Surrogate-model predictions for real and hypothetical materials:

ML-r2SCAN+D3 predicts that a-Ga20Ge29S21Se24Si6 (remark: a learned potential made the glass) has a predicted band gap Eg excluding band-tail states of 1.6 eV.

ML-HSE06 gives amorphous As29Si9Te38S24 (remark: a learned potential made the glass) a predicted band gap Eg excluding band-tail states of 1.8 eV.

ML-r²SCAN gives amorphous Si55La23Al16Sr6 oxide (remark: a learned potential made the glass) a predicted electronic gap counting tail states of 4.5 eV.

ML-HSE06 gives a-Al2O3-MgO-SiO2 (40 mol% MgO and 17.1 mol% SiO2, balance Al2O3) (remark: a learned potential made the glass) a predicted electronic gap counting tail states of 5.1 eV.

ML-r2SCAN+D3 predicts that a-As20Ge20Sb19Se7Te34 (remark: a learned potential made the glass) has a predicted band gap Eg excluding band-tail states of 1.0 eV.

ML-r²SCAN predicts that a-Si0.41Al0.35Sr0.24OxNy (N/(N+O) = 0.14) (remark: a learned potential made the glass) has a predicted electronic gap counting tail states of 3.5 eV.

ML-r2SCAN+D3 predicts that a-Ga5S47Sb35Se13 (remark: a learned potential made the glass) has a predicted band gap Eg excluding band-tail states of 1.7 eV.

ML-r²SCAN gives a-Si0.74La0.26OxNy (N/(N+O) = 0.28) (remark: a learned potential made the glass) a predicted electronic gap counting tail states of 3.4 eV.

ML-r²SCAN gives amorphous S84Y16 oxynitride with 9% N (remark: a learned potential made the glass) a predicted electronic gap counting tail states of 3.8 eV.

ML-HSE06 predicts that a-S64Sb12Se24 (remark: a learned potential made the glass) has a predicted band gap Eg excluding band-tail states of 2.3 eV.

ML-r2SCAN+D3 gives a-Ge5Sb21Se74 (remark: a learned potential made the glass) a predicted band gap Eg excluding band-tail states of 1.2 eV.

ML-HSE06 gives amorphous La73Ge27 oxynitride with 21% N (remark: a learned potential made the glass) a predicted electronic gap counting tail states of 3.8 eV.